1. a-Ge10Si42Te48: ML-r2SCAN+rVV10 (remark: a learned potential made the glass) ρ 4.29 g/cc
2. silver mercury zirconium sulfide (Ag2HgZrS4) (I-42m, No. 121), Ag and Hg on each other's sites, charge: 0: ML-r2SCAN+rVV10 formation energy of a close antisite pair 0.11 eV
3. a-As14Ge34S52: ML-HSE06 (remark: a learned potential made the glass) estimated bandgap without tail states 2.35 eV
4. C5H5FeN4 (Pca21, No. 29): ML-r2SCAN+rVV10 electron effective mass m* 14.2 mₑ
5. NiAl(110)/α-cristobalite-structured SiO2(001): ML-r2SCAN+rVV10 with HSE06 band edges barrier height ΦBn 3.21 eV
6. Mo(100)–MoTe2 monolayer interface: ML-r2SCAN+rVV10 with HSE06 band edges (remark: this method failed a lab check) barrier height ΦBn 0.68 eV
7. Rh2Sn/ZnO(0001): ML-r²SCAN interfacial energy per unit area (γ_int) 1.23 J/m^2
8. intermetallic Ca2Au4GaSn (P-3m1, No. 164): ML-r²SCAN modulus of rigidity 27.2 GPa
9. AlxGa1−xAs (x = 0.8125)/InAs1−xPx (x = 0.75) heterojunction, pseudomorphic on GaAs(001): ML-HSE06 with spin–orbit coupling (remark: this method failed a lab check) conduction band offset of InAs0.25P0.75 with respect to Al0.8125Ga0.1875As -0.51 eV
10. Sr9B8O7N12 (Pm), (10-2) surface: ML-RPBE nitrogen adsorption energy calculated with the RPBE functional 1.35 eV
11. cobalt nickel silicide (CoNiSi2) (P21/m, No. 11), (011) slab: an ML model of the study of adsorption in HSE06+D4 (starting from r2SCAN's structures) CH3 adsorption energy (HSE06+D4) -0.24 eV
12. calcium yttrium selenide (CaY2Se3) (P-3m1, No. 164), (01-11) slab: ML-r²SCAN surface energy σ 0.62 J/m^2